Machine-learning estimates, not calculations

cubic MgTe2(110) grown on cubic AlP(110) / ML-r²SCAN+rVV10 / work of interfacial separation 0.73 J/m²
hexagonal Ti(10-10) grown on B2 TbMg(100) / ML-r²SCAN+rVV10 / work of interfacial separation 2.77 J/m²
P21/c NdCuS2(001) on P63/mmc MoS2(0001) / ML-r²SCAN+rVV10 / work of interfacial separation 0.26 J/m²
Fm-3m Pt(111) on I41/a AgTcO4(112) / ML-r²SCAN+rVV10 (remark: this method failed a lab check: work of separation) / work of interfacial separation 1.03 J/m²
cubic ScAl3(100) grown on tetragonal ScPO4(110) / ML-r²SCAN+rVV10 (remark: this method failed a lab check: work of separation) / work of interfacial separation 0.79 J/m²
Ru(0001)/Ta-ended Ta2AlC(0001) (211 MAX structure) interface / ML-r²SCAN+rVV10 (remark: this method has passed no lab check, and failed one on pairs that react) / work of separation (WoS) 5.97 J/m²
orthorhombic TiSi(001) grown on hexagonal AlN(0001)A / ML-r²SCAN+rVV10 (remark: this method failed a lab check: work of separation) / work of interfacial separation 2.71 J/m²
tetragonal BaSrTi2O6(110) [perovskite (100)] grown on monoclinic HfSe3(001) / ML-r²SCAN+rVV10 / work of interfacial separation 0.55 J/m²
orthorhombic TiSi(001) grown on hexagonal SrAg5(11-21) / ML-r²SCAN+rVV10 / work of interfacial separation 1.94 J/m²
P63/mmc Ti3AlC2(0001) on P-421m BaS3(100) / ML-r²SCAN+rVV10 (remark: this method failed a lab check: work of separation) / work of interfacial separation 4.37 J/m²
I4/mmm WSi2(110) on F-43m ZnS(111)A / ML-r²SCAN+rVV10 (remark: this method failed a lab check: work of separation) / work of interfacial separation 1.19 J/m²
Cu(111)/PbWO4(001) (scheelite structure) interface / ML-r²SCAN+rVV10 (remark: this method failed a lab check: a work of adhesion's change between two substrates) / work of separation (WoS) 0.8 J/m²
cubic SrSe(100) grown on skutterudite CoSb3(110) / ML-r²SCAN+rVV10 / work of interfacial separation 0.72 J/m²
fcc Ag(110) grown on tetragonal HfH2(101) / ML-r²SCAN+rVV10 / work of interfacial separation 1.93 J/m²
cubic ScSe(100) grown on orthorhombic Ru2Si(001) / ML-r²SCAN+rVV10 / work of interfacial separation 2.56 J/m²
I41md TaP(001) on P-3m1 SrMg2Bi2(10-11) / ML-r²SCAN+rVV10 (remark: this method failed a lab check: work of separation) / work of interfacial separation 1.98 J/m²
P4/mbm Hf3Ge2(111) on Pm-3m BaMoO3(100) / ML-r²SCAN+rVV10 / work of interfacial separation 2.85 J/m²
Pm-3m CsAu(110) on F-43m LuNiSb(110) / ML-r²SCAN+rVV10 / work of interfacial separation 1.31 J/m²
Cmcm Fe3Al2Si4(001) on I4/mcm TiSb2(110) / ML-r²SCAN+rVV10 / work of interfacial separation 2.42 J/m²
I4/mmm Pt2Si(101) on P63/mmc ScTe(10-10) / ML-r²SCAN+rVV10 / work of interfacial separation 1.36 J/m²
Pb(111)/GaN(11−20) (wurtzite structure) interface / ML-r²SCAN+rVV10 (remark: this method failed its lab check) / work of separation (WoS) 0.8 J/m²
P-3m1 Ti2O(01-11) on P6/mmm ScB2(10-11) / ML-r²SCAN+rVV10 / work of interfacial separation 2.91 J/m²
tetragonal NbPd3(001) grown on tetragonal PtS(101) / ML-r²SCAN+rVV10 (remark: this method failed a lab check: work of separation) / work of interfacial separation 2.86 J/m²
P42/mnm GeO2(100) on P-3m1 BaMg2P2(10-11) / ML-r²SCAN+rVV10 / work of interfacial separation 0.77 J/m²